1. Co2NbMn3 [P4/mmm]: ML-r2SCAN elastic constant (C44) 112 GPa
2. cubic BaIrF6 [#225]: ML-r2SCAN elastic constant (C44) 1 GPa
3. rhombohedral Sc3Fe2Sn2 [#166]: ML-r2SCAN elastic constant (C44) 36 GPa
4. Zr3Ti8NbNi4 [Pnma]: ML-r2SCAN elastic constant (C44) 43 GPa